Estimated by a model fitted to DFT

With ML-estimated r2SCAN+rVV10, we obtain for Im-3m Li(111) on Im-3m V(111) a W_sep of 2.09 J/m2.

With ML-estimated r2SCAN+rVV10, we obtain for Fd-3m MgAl2O4(100) on R-3m Cs2O(10-14) a W_sep of 1.26 J/m2.

Calculations on rhombohedral B₁₃C₂ (011̄5)/orthorhombic Na₂PtO₂ (011) with ML-estimated r2SCAN+rVV10 (remark: this method failed a lab check: work of separation) yield a W_sep of 1.31 J/m2.

With ML-estimated r2SCAN+rVV10, we obtain for hexagonal PtSn (101̄0)/cubic PrMg (100) a W_sep of 2.63 J/m2.

Calculations on hexagonal Pt₂Ge (101̄0)/orthorhombic Nb₂B₃ (010) with ML-estimated r2SCAN+rVV10 yield a W_sep of 4.41 J/m2.

With ML-estimated r2SCAN+rVV10, we obtain for orthorhombic NiSb₂ (010)/cubic TiN (100) a W_sep of 0.95 J/m2.

Calculations on orthorhombic V₂C (010)/orthorhombic InS (010) with ML-estimated r2SCAN+rVV10 (remark: this method failed a lab check: work of separation) yield a W_sep of 2.89 J/m2.

Calculations on cubic Rh (111)/tetragonal TaTe₄ (100) with ML-estimated r2SCAN+rVV10 yield a W_sep of 1.62 J/m2.

With ML-estimated r2SCAN+rVV10, we obtain for orthorhombic AlInN₂ (010) [wurtzite (10-10)]/monoclinic InTaO₄ (010) a W_sep of 2.31 J/m2.

With ML-estimated r2SCAN+rVV10, we obtain for P4/mmm FePt(001) on I4/mcm Ta2Si(101) a W_sep of 4.54 J/m2.

With ML-estimated r2SCAN+rVV10, we obtain for hexagonal Nb₃Se₄ (101̄0)/cubic Ge (111) (remark: this method failed a lab check: work of separation) a W_sep of 1.36 J/m2.

Calculations on Fm-3m NaBr(110) on P21/c Ca3WO6(001) with ML-estimated r2SCAN+rVV10 yield a W_sep of 0.64 J/m2.

With ML-estimated r2SCAN+rVV10, we obtain for trigonal GeO₂ (101̄0)/cubic NaCl (110) a W_sep of 1.1 J/m2.

Calculations on cubic TiN (100)/rhombohedral NaLuS₂ (101̄4) with ML-estimated r2SCAN+rVV10 (remark: this method failed a lab check: work of separation) yield a W_sep of 0.68 J/m2.

With ML-estimated r2SCAN+rVV10, we obtain for cubic ZnAl₂O₄ (100)/orthorhombic Cs₂Se₃ (010) a W_sep of 0.83 J/m2.

Calculations on tetragonal Pt₂Si (112)/tetragonal CuInSe₂ (110) with ML-estimated r2SCAN+rVV10 (remark: this method failed a lab check: work of separation) yield a W_sep of 1.43 J/m2.

Calculations on Fm-3m Co2FeAl(100) on P42/mnm IrO2(110) with ML-estimated r2SCAN+rVV10 yield a W_sep of 3.47 J/m2.

With ML-estimated r2SCAN+rVV10, we obtain for Pbam Bi2Al4O9(010) on P21/m Bi2In4S9(001) a W_sep of 0.4 J/m2.

Calculations on tetragonal Ni₃P (100)/cubic NbN (100) with ML-estimated r2SCAN+rVV10 yield a W_sep of 3.05 J/m2.

With ML-estimated r2SCAN+rVV10, we obtain for tetragonal Mo₂N (001)/hexagonal Si₃N₄ (112̄0) (remark: this method failed a lab check: work of separation) a W_sep of 2.32 J/m2.

Calculations on tetragonal Ti₅Si₄ (101)/cubic Li₃Sb (110) with ML-estimated r2SCAN+rVV10 (remark: this method failed a lab check: work of separation) yield a W_sep of 1.56 J/m2.

Calculations on In (101)/PbWO₄ (001) with ML-estimated r2SCAN+rVV10 (remark: this method failed a lab check: a work of adhesion's change between two substrates) yield a W_sep of 0.46 J/m2.

With ML-estimated r2SCAN+rVV10, we obtain for hexagonal PrBr₃ (101̄0)/hexagonal MoSe₂ (0001) a W_sep of 0.19 J/m2.

Calculations on orthorhombic GaO₂H (100)/cubic KBr (100) with ML-estimated r2SCAN+rVV10 yield a W_sep of 0.4 J/m2.

With ML-estimated r2SCAN+rVV10, we obtain for tetragonal CuAl₂ (110)/orthorhombic BeO₂H₂ (101) (remark: this method failed a lab check: work of separation) a W_sep of 0.96 J/m2.

With ML-estimated r2SCAN+rVV10, we obtain for Imm2 Cu2SnTe3(010) on Ama2 Sr2SnS4(100) (remark: this method failed a lab check: work of separation) a W_sep of 0.48 J/m2.

With ML-estimated r2SCAN+rVV10, we obtain for Fm-3m Pd(111) on Fm-3m KH(100) (remark: this method failed a lab check: work of separation) a W_sep of 1.55 J/m2.

Calculations on Cmc21 Ag5SbS4(010) on R-3m RbYS2(10-14) with ML-estimated r2SCAN+rVV10 yield a W_sep of 0.64 J/m2.

Calculations on cubic ScRh₃ (110)/monoclinic PbTi₃O₇ (100) with ML-estimated r2SCAN+rVV10 (remark: this method failed a lab check: work of separation) yield a W_sep of 2.07 J/m2.

Calculations on cubic PdSb₂ (111)/tetragonal CuPN₂ (100) with ML-estimated r2SCAN+rVV10 (remark: this method failed a lab check: work of separation) yield a W_sep of 2.3 J/m2.

With ML-estimated r2SCAN+rVV10, we obtain for P-3m1 HfS2(0001) on P63/mmc WSe2(0001) a W_sep of 0.28 J/m2.

Calculations on Re(0001) on NaF(110) (rock salt structure) with ML-estimated r2SCAN+rVV10 (remark: this method failed a lab check: a work of adhesion's change between two substrates) yield a W_sep of 0.54 J/m2.